formula  functional  remark  work of adhesion (Wad) [J/m²]
bilayer Sr3Fe2O5Br2  ML-r2SCAN+rVV10  this method failed a lab check  0.317
bilayer Ta2Pd3S5  ML-r2SCAN+rVV10  this method failed a lab check  0.381
bilayer Ga2ClS  ML-r2SCAN+rVV10  this method failed a lab check  0.223
bilayer Ta2NiS6  ML-r2SCAN+rVV10  this method failed a lab check  0.328
bilayer ScBr3  ML-r2SCAN+rVV10  this method failed a lab check  0.179
bilayer NiS2  ML-r2SCAN+rVV10  this method failed a lab check  0.448
bilayer BaAlF4  ML-r2SCAN+rVV10  this method failed a lab check  0.357
bilayer CrCu2Se4  ML-r2SCAN+rVV10  this method failed a lab check  0.354
bilayer AuLiCl4  ML-r2SCAN+rVV10  this method failed a lab check  0.213
bilayer CuSTe3  ML-r2SCAN+rVV10  this method failed a lab check  0.378
bilayer NaInBr4O12  ML-r2SCAN+rVV10  this method failed a lab check  0.531
bilayer InNBr  ML-r2SCAN+rVV10  this method failed a lab check  0.209